Within ML-r2SCAN+rVV10, NaTaO3 (001) with a Pt (111) overlayer (remark: this method failed a lab check) is found to have a separation work of 0.97 J/m^2.

tetragonal zirconia-structured ZrO2 (101) with a Ti (0001) overlayer was studied in ML-r2SCAN+rVV10 (remark: this method failed a lab check), where its separation work equals 2.87 J/m^2.

Within ML-r2SCAN+rVV10, B-terminated ScB2 (0001) with a CuPd (110) overlayer (remark: this method failed a lab check) is found to have a separation work of 4.43 J/m^2.

Within ML-r2SCAN+rVV10, Li2O (111) with a Sb (0001) overlayer (remark: this method failed a lab check) is found to have a separation work of 0.28 J/m^2.

Within ML-r2SCAN+rVV10, CaMoO4 (112) with a Co (0001) overlayer (remark: this method failed a lab check) is found to have a separation work of 0.91 J/m^2.

PbO (001) with a Mo (110) overlayer was studied in ML-r2SCAN+rVV10 (remark: this method failed a lab check), where its separation work equals 1.04 J/m^2.

C49-structured TiSi2 (111) with a Rh (001) overlayer was studied in ML-r2SCAN+rVV10 (remark: this method failed a lab check), where its separation work equals 5.02 J/m^2.

Within ML-r2SCAN+rVV10, ε-TaN-structured TaN (11−20) with a RuAl (110) overlayer (remark: this method failed a lab check) is found to have a separation work of 2.90 J/m^2.

Within ML-r2SCAN+rVV10, NaF (001) with a V (110) overlayer (remark: this method failed a lab check) is found to have a separation work of 0.45 J/m^2.

Within ML-r2SCAN+rVV10, Sn(100) on CaF2(110) (fluorite structure) (remark: this method failed a lab check) is found to have a separation work of 0.33 J/m^2.

Mg(0001) on Al2O3(0001) (corundum structure) was studied in ML-r2SCAN+rVV10 (remark: this method failed a lab check), where its separation work equals 1.01 J/m^2.

diamond-structured C (110) with a Pt (111) overlayer was studied in ML-r2SCAN+rVV10 (remark: this method failed a lab check), where its separation work equals 4.37 J/m^2.

PtSi (210) with an In (101) overlayer was studied in ML-r2SCAN+rVV10 (remark: this method failed a lab check), where its separation work equals 1.68 J/m^2.

MoC (10−10) with a Cu (111) overlayer was studied in ML-r2SCAN+rVV10 (remark: this method failed a lab check), where its separation work equals 3.69 J/m^2.

ZnO (11−20) with a Re (0001) overlayer was studied in ML-r2SCAN+rVV10 (remark: this method failed a lab check), where its separation work equals 1.87 J/m^2.

Ga(010) on Ti2N(110) (anti-rutile structure) was studied in ML-r2SCAN+rVV10 (remark: this method failed a lab check), where its separation work equals 2.88 J/m^2.

Within ML-r2SCAN+rVV10, Zr-terminated CaZrO3 (010) with a Pt (001) overlayer (remark: this method failed a lab check) is found to have a separation work of 1.67 J/m^2.

Cu3Au(111) on IrSi(011) (MnP structure) was studied in ML-r2SCAN+rVV10 (remark: this method failed a lab check), where its separation work equals 2.87 J/m^2.

Mo2N (101) with a Mg (0001) overlayer was studied in ML-r2SCAN+rVV10 (remark: this method failed a lab check), where its separation work equals 2.41 J/m^2.

Within ML-r2SCAN+rVV10, LiNbO3 (11−20) with a Ta (110) overlayer (remark: this method failed a lab check) is found to have a separation work of 2.73 J/m^2.

Within ML-r2SCAN+rVV10, Mo2N (001) with a Co (0001) overlayer (remark: this method failed a lab check) is found to have a separation work of 3.66 J/m^2.

Within ML-r2SCAN+rVV10, Si2N2O (110) with a Cr (110) overlayer (remark: this method failed a lab check) is found to have a separation work of 2.50 J/m^2.

BaWO4 (101) with a Cr (110) overlayer was studied in ML-r2SCAN+rVV10 (remark: this method failed a lab check), where its separation work equals 0.74 J/m^2.

La-terminated La2SiO5 (010) with a CoAl (110) overlayer was studied in ML-r2SCAN+rVV10 (remark: this method failed a lab check), where its separation work equals 1.03 J/m^2.

Within ML-r2SCAN+rVV10, Ir(111) on LaAlO3(10−14) (rhombohedral perovskite structure) (remark: this method failed a lab check) is found to have a separation work of 1.36 J/m^2.

zinc blende-structured SiC (110) with a Tl (0001) overlayer was studied in ML-r2SCAN+rVV10 (remark: this method failed a lab check), where its separation work equals 1.34 J/m^2.

VC (001) with an Al3Sc (111) overlayer was studied in ML-r2SCAN+rVV10 (remark: this method failed a lab check), where its separation work equals 2.09 J/m^2.

polar orthorhombic hafnia-structured HfO2 (100) with a Cd (0001) overlayer was studied in ML-r2SCAN+rVV10 (remark: this method failed a lab check), where its separation work equals 0.49 J/m^2.

WO3 (001) with a Ga (010) overlayer was studied in ML-r2SCAN+rVV10 (remark: this method failed a lab check), where its separation work equals 0.84 J/m^2.

Within ML-r2SCAN+rVV10, ZnO (11−20) with an Al3Sc (111) overlayer (remark: this method failed a lab check) is found to have a separation work of 1.76 J/m^2.

Sr(111) on Y2O3(110) (bixbyite structure) was studied in ML-r2SCAN+rVV10 (remark: this method failed a lab check), where its separation work equals 0.91 J/m^2.

Ni(111) on SrO(001) (rock salt structure) was studied in ML-r2SCAN+rVV10 (remark: this method failed a lab check), where its separation work equals 1.04 J/m^2.